Within ML-r2SCAN meta-GGA, PbMg15Se8O8 (space group C2) is found to have a high-frequency dielectric constant ε∞ (r2SCAN) of 4.61.
glassy (SrO)0.62(SiO2)0.31(MgO)0.07 was studied in ML-r2SCAN with HSE06's shift (remark: a learned potential made the glass; this method failed a lab check), where its predicted optical gap E_opt from Tauc extrapolation equals 5.17 eV.